Machine-learning estimates, not calculations

[ML-HSE06] alpha-Al2O3 (R-3c), one Cu atom in place of a host Al atom as a nearest neighbour of F at a site normally held by O: complex binding energy, Cu_Al(-2) + F_O(+1) → Cu_Al–F_O(-1) = 1.6 eV
[surrogate HSE06] monoclinic HfO2 (P21/c), Y on Hf's site next to interstitial Li (remark: shallow levels aren't counted): transition level above valence band (0/-1) = 5.58 eV
[ML-r2SCAN] 3C-SiC, +1 state of Ta(Si) diffusing via V(Si): rate-limiting migration barrier = 5.76 eV
[surrogate HSE06] Cu2O (Pn-3m), substitutional Cl on the O site and one F atom in place of a host O atom on neighbouring sites (remark: shallow levels aren't counted): position of the +2/0 level above the VBM = 0.5 eV
[estimated HSE06] zinc-blende ZnSe, Al_Zn-Cr_i pair: neutral binding energy = 0.2 eV
[ML-HSE06] h-BN (P63/mmc), F on N's site next to Se on N's site: complex binding energy, F_N(-1) + Se_N(0) → F_N–Se_N(-1) = 2.61 eV
[surrogate HSE06] wurtzite GaN, interstitial Fe atom next to the Nb_Ga substitutional defect (remark: shallow levels aren't counted): +3/+2 level, VBM-referenced = 1.17 eV
[ML-predicted HSE06] rutile GeO2 (P42/mnm), hydrogen atom at an interstitial site beside a hydrogen atom at an interstitial site: association energy for H_i(+1) + H_i(+1) + 2 e⁻ → H_i–H_i(0) = 0.23 eV
[surrogate HSE06] YF3 (Pnma), Ca migration by the interstitial mechanism, orthorhombic, charge +2: long-range migration barrier = 1.56 eV
[ML-HSE06] Hf0.5Zr0.5O2 in hafnia's polar orthorhombic form, with Hf and Zr in alternate (001) planes, titanium at a hafnium site paired with a N_i interstitial: binding energy with the Fermi level at the host's own trapped hole's level = 0.16 eV
[estimated HSE06] w-AlN, tungsten in place of one aluminum atom beside silicon on the aluminum site: neutral complex dissociation energy = 1.45 eV
[surrogate HSE06] germanium, Al in place of one Ge atom next to Sr at a Ge site: E_B (neutral) = 0.87 eV
[surrogate HSE06] HfSiO4 (I41/amd), nearest-neighbor pair of yttrium substituting for hafnium and a Sc_Si substitution (remark: shallow levels aren't counted): ε(0/-1) − E_V = 0.79 eV
[ML-estimated HSE06] bulk 2H-MoS2, Na interstitial and La at a site normally held by Mo side by side: pair binding energy for a Fermi level at the conduction band's bottom = 0.44 eV
[surrogate DFT-HSE06] diamond cubic Si (Fd-3m), Ag on Si's site next to interstitial vanadium (V, which isn't a vacancy) (remark: shallow levels aren't counted): acceptor ionization energy (1−/0) = 0.92 eV
[estimated HSE06] diamond, Mg on the C sublattice directly beside the In_C substitutional defect: charge-conserving binding energy for In_C(0) + Mg_C(0) → In_C–Mg_C(0) = 6.53 eV
[ML-estimated HSE06] cubic AlAs, nearest-neighbor pair of Ni on the Al site and a Ca_Al substitution: binding energy for Ca_Al(-1) + Ni_Al(0) → Ca_Al–Ni_Al(-1) = 0.18 eV
[ML-predicted HSE06] InGaZnO4 (P2/m), single Ga vacancy immediately neighbouring one Co atom in an interstitial position, an ordered alloy: reaction energy gain for v_Ga(-3) + Co_i(+2) → v_Ga–Co_i(-1) = 4.19 eV
[ML-estimated HSE06] Sc2O3 (Ia-3), tin migration by the interstitial mechanism, bixbyite, charge +4: kinetic barrier to long-range diffusion = 2.13 eV
[estimated HSE06] alpha-quartz SiO2, K interstitial beside substitutional F on the O sublattice: pair binding energy (F_O(-1) + K_i(+1) → F_O–K_i(0)) = 1.78 eV
[ML-estimated HSE06] zinc-blende GaSb (F-43m), P substituting for Sb next to Cd substituting for Ga: binding energy of the neutral pair = 0.26 eV
[ML-HSE06] monoclinic ZrO2 (P21/c), nearest-neighbor pair of W at a Zr site and a Ba_Zr substitution (remark: shallow levels aren't counted): transition level above valence band (-1/-2) = 3.99 eV
[surrogate HSE06] alpha-SnO (P4/nmm), 1NN complex of the Li interstitial with the N-on-O substitution: binding energy in the neutral charge state = 1.06 eV
[ML-HSE06] cubic InP (F-43m), Mg substituting for In immediately neighbouring the Fe_i defect (remark: shallow levels aren't counted): transition level above valence band (0/-1) = 1.35 eV
[estimated r2SCAN] SnO2, interstitial Fe atoms in the +1 charge state, rutile: migration barrier = 0.22 eV
[ML-r2SCAN] La2O3 (P-3m1), Ta in interstitial configuration in charge state +5, hexagonal: activation energy for migration = 1.94 eV
[ML-HSE06] zinc-blende GaP, F at an interstitial site with a single O atom replacing P as its nearest neighbour (remark: shallow levels aren't counted): ε(0/-2) − E_V = 2.02 eV